{"compound": "monoclinic TeSe₅", "space_group": "C2", "system": "N(Se)", "method": "ML-r2SCAN+rVV10 with HSE06 band edges", "remark": "further charges may be stable", "(0/1-) charge transition level above the VBM [eV]": 0.49}
{"compound": "monolayer SnS on Td-MoTe2", "method": "ML-r2SCAN+rVV10", "work of separation without relaxation [J/m^2]": 0.33}
{"compound": "BMoO3", "space_group": "Pnma", "system": "B and Mo on each other's sites, charge: 0", "method": "ML-r2SCAN+U", "site-exchange energy for two neighboring atoms [eV]": 4.45}
{"compound": "orthorhombic Mg₂OF₂", "space_group": "Ibam", "method": "ML-G0W0 with spin-orbit coupling", "predicted VBM–CBM gap [eV]": 7.92}
{"compound": "tetragonal ordered CuGa₀.₅Al₀.₅Se₂", "space_group": "I-4", "system": "300 K", "method": "ML-DFT-r2SCAN", "lattice thermal conductivity κ_pure of isotopically pure material [W/mK]": 7.0}
{"compound": "BaIn4B2Se2S7", "space_group": "Pmn21", "method": "ML-DFT-r2SCAN", "static dielectric constant ε_0": 16.6}
{"compound": "tetragonal La₂GaNi₃Zn₄", "space_group": "P-4m2", "method": "ML-DFT-r2SCAN", "enthalpy of formation [eV/atom]": -0.37}
{"compound": "Ag(001) on MgF2(101) (rutile structure)", "method": "ML-r2SCAN+rVV10 with HSE06 band edges", "n-SBH [eV]": 2.90}
{"compound": "C16H38I2N4S2", "space_group": "P-1", "method": "ML-r2SCAN+rVV10", "m_h* [m₀]": 11.3}
{"compound": "CdTe₀.₅Se₀.₅/InSb heterostructure on a (001) InSb substrate", "method": "ML-HSE06 + spin-orbit coupling", "remark": "this method failed a lab check", "band offset CBM(InSb) − CBM(CdSe₀.₅Te₀.₅) [eV]": -0.09}
{"compound": "β-Al0.25In0.25Ga1.5O3/β-Al1.25In0.5Ga0.25O3 on β-Al0.5In0.25Ga1.25O3(010)", "method": "an ML model of a dielectric-dependent hybrid + spin-orbit coupling", "remark": "this method failed a lab check", "band offset CBM(β-Al₁.₂₅In₀.₅Ga₀.₂₅O₃) − CBM(β-Al₀.₂₅In₀.₂₅Ga₁.₅O₃) [eV]": 0.41}
{"compound": "trigonal MnGaAlS₄", "space_group": "P3m1", "system": "(11-20)-oriented surface", "method": "ML-r2SCAN+rVV10", "specific surface energy [J/m^2]": 0.70}
{"compound": "monoclinic C₄H₁₆Cl₂CuW₄O₈", "space_group": "P2₁/c", "method": "ML-r2SCAN+rVV10", "incompressibility [GPa]": 24.8}
{"compound": "cubic MgScAlSe₄", "space_group": "P-43n", "method": "ML-DFT-HSE06", "high-frequency dielectric constant": 5.70}
{"compound": "RaBaDy4S8", "space_group": "Pmc21", "method": "ML-PBE0", "static dielectric constant ε_0": 15.8}
{"compound": "amorphous Ti60Sb40 oxynitride with 11% N", "method": "an ML model of a learned potential", "mass density (ρ) [g/cm3]": 4.71}
{"compound": "hexagonal La₂Pd₄MgGa₃", "space_group": "P-6m2", "method": "ML-DFT-r2SCAN", "plasma energy [eV]": 4.11}
{"compound": "BaSi–ZnO(0001) interface", "method": "ML-DFT-r2SCAN", "interfacial energy σ [J/m^2]": -2.24}
{"compound": "Mg2Zr2C", "space_group": "P-3m1", "method": "ML-DFT-r2SCAN", "resistivity ρ at 300 K [μΩ cm]": 20.3}
{"compound": "monoclinic ScAl₃N₄(010) [wurtzite (11-20)] covered by β-PbF₂(111)", "method": "ML-r2SCAN+rVV10 with HSE06 band edges", "band offset VBM(PbF₂) − VBM(ScAl₃N₄) [eV]": -1.41}
{"compound": "a-Ga₁₃Ge₇Te₈₀", "method": "ML-r2SCAN+D3", "remark": "a learned potential made the glass", "E_form [eV/atom]": -0.02}
{"compound": "monoclinic Sr₂GaSiP", "space_group": "P2₁/m", "system": "Ce(Ga)", "method": "ML-r2SCAN+rVV10 with HSE06 band edges", "remark": "further charges may be stable", "(1+/0) charge transition level above the VBM [eV]": 0.21}
{"compound": "monoclinic Cu₃Se₂O", "space_group": "Cc", "method": "ML-DFT-r2SCAN", "enthalpy of formation [eV/atom]": -0.32}
{"compound": "chromium in copper at 650 K", "method": "ML-DFT-r2SCAN", "free energy of grain boundary segregation [eV]": -0.30}